Wherever a method is named below, the value is a machine-learned estimate of what it would give, not a calculation or measurement. Some random noise has been added.

The relaxed work of separation (impurity left on the energetically preferred surface) for Pb(111) on Si-ended RuSi(111) (caesium chloride structure) with an amount of Mg equivalent to 1 ML trapped beneath the film (remark: not checked against measurements), according to ML-predicted r2SCAN, is 0.9 J/m2.
For Sn(100) in contact with AlF3(11-20) (rhombohedral trifluoride structure) across an interface containing Cl at 5.8 atoms per nm² (remark: this method failed a lab check: a work of adhesion's change between two substrates), the work of separation at the ML-predicted r2SCAN+rVV10 level of theory is about 0.2 J/m2.
Applied to CuPd(110) on delafossite-type PtCoO2(01-12) with S at an areal density of 7.7 nm^-2 trapped beneath the film (remark: this method has passed no lab check, and failed one on pairs that react), ML-predicted r2SCAN+rVV10 gives the relaxed interfacial work of separation as 1.34 J/m2.
The ML-predicted r2SCAN relaxed work of separation (impurity left on the energetically preferred surface) for Ir(111) on Ru-ended caesium chloride-type RuSi(111) with an amount of B equivalent to 3/4 ML where the two meet (remark: not checked against measurements) is 4.20 J/m2.
For the NiAl(110)/β-YF3-type YF3(010) stack with an amount of Cr equivalent to 1/2 ML between the layers (remark: not checked against measurements), ML-predicted r2SCAN gives the relaxed interfacial work of separation as 0.56 J/m².
The ML-predicted r2SCAN data give the work of adhesion (energy per area to part the interface into relaxed surfaces, leaving the impurity where the energy is lower) for Al(111)/MgB-ended aluminium diboride-type MgB2(10-14) with 12.6 Cl atoms per square nanometre between film and substrate (remark: not checked against measurements) as about 1.45 J/m².
For Au(001) in contact with anti-CdI2-type Nb2C(01-12) across an interface containing C impurities at 2.6e14 cm⁻² (remark: this method has passed no lab check, and failed one on pairs that react), we find the ML-predicted r2SCAN+rVV10 work of separation (relaxed, with the impurity staying on whichever surface gives the lower energy) to be 2.7 J/m².
